{"compound": "ZnH4As2O8", "space_group": "Fdd2", "method": "ML-r2SCAN + SOC", "r2SCAN band gap with spin-orbit coupling [eV]": 4.2}
{"compound": "YVTe2S2", "space_group": "P-1", "method": "ML-r2SCAN + SOC", "r2SCAN band gap with spin-orbit coupling [eV]": 0.4}